Machine-learning estimates, not calculations

Calculations on Fd-3m MgCu2(111) on I4/mmm WSi2(101) with estimated r2SCAN+rVV10 yield a work of separation of 3.3 J/m². With estimated r2SCAN+rVV10, we obtain for Fm-3m NbN(100) on Cc Cu2GeSe3(010) (remark: this method failed a lab check: work of separation) a work of separation of 1.4 J/m². Calculations on a Rb2HgO2(001)/ScNiSb(100) stack with estimated r2SCAN+rVV10 yield a work of separation of 0.9 J/m². With estimated r2SCAN+rVV10, we obtain for an Au(100)/KCl(100) stack (remark: this method failed a lab check: work of separation) a work of separation of 0.4 J/m². Calculations on R-3c LaAlO3(01-12) on R-3m B6O(01-12) with estimated r2SCAN+rVV10 yield a work of separation of 2.6 J/m². Calculations on a Ni2Si(100)/Ba4As2O(001) stack with estimated r2SCAN+rVV10 (remark: this method failed a lab check: work of separation) yield a work of separation of 2 J/m². With estimated r2SCAN+rVV10, we obtain for a TiW(100) [bcc (100)]/NaYS2(10-14) stack (remark: this method failed a lab check: work of separation) a work of separation of 1.2 J/m². With estimated r2SCAN+rVV10, we obtain for a ZnSnF6(01-12)/NaHF2(11-20) stack a work of separation of 0.8 J/m².